ML-r²SCAN+D3 predicts that SnPo in Pnma, #62 (temperature: 300) has a mean lattice thermal conductivity with one isotope of each element at 300 K by the Boltzmann equation in r2SCAN of 1.03 W/(m K).

ML-DFT (r2SCAN) gives RbCuPaS3 in Cmcm a mean lattice thermal conductivity with one isotope of each element at 300 K by the Boltzmann equation in r2SCAN of 2.40 W/(m K).

ML-DFT (r2SCAN) predicts that LiAlBPN4 in I-4, #82 (temperature: 300) has a mean lattice thermal conductivity with one isotope of each element at 300 K by the Boltzmann equation in r2SCAN of 75 W/(m K).

ML-DFT (r2SCAN) gives Na2LaNbO5 in P4/nmm (at 300 K) an isotopically pure lattice thermal conductivity of 2.19 W/(m K).

ML-DFT (r2SCAN) predicts that FeBeSi in I4mm, #107 (temperature: 300) has a mean lattice thermal conductivity with one isotope of each element at 300 K by the Boltzmann equation in r2SCAN of 44 W/(m K).

ML-DFT (r2SCAN) predicts that Ag7Sn3Ge3IrS14 in Ama2, #40 (calculated at 300 K) has an isotopically pure lattice thermal conductivity of 0.44 W/(m K).

ML-r²SCAN+rVV10 predicts that Zn8CdHgS5O5 in P-1, #2 (calculated at 300 K) has an isotopically pure lattice thermal conductivity of 2.77 W/(m K).

ML-r²SCAN+U gives BaBiMnFeO6 in R3 (at 300 K) an isotopically pure lattice thermal conductivity of 2.89 W/(m K).

ML-DFT (r2SCAN) gives BaNbO4 in R-3, #148 (calculated at 300 K) an isotopically pure lattice thermal conductivity of 1.75 W/(m K).

ML-DFT (r2SCAN) predicts that Zn8B12O25 in P-43m, #215 has a mean lattice thermal conductivity with one isotope of each element at 300 K by the Boltzmann equation in r2SCAN of 19.8 W/(m K).

ML-r²SCAN+rVV10 predicts that GeCoF4 in I-4 (temperature: 300) has a mean lattice thermal conductivity with one isotope of each element at 300 K by the Boltzmann equation in r2SCAN of 1.10 W/(m K).

ML-DFT (r2SCAN) predicts that Hf2PuN4 in R-3m, #166 (temperature: 300) has a mean lattice thermal conductivity with one isotope of each element at 300 K by the Boltzmann equation in r2SCAN of 8.8 W/(m K).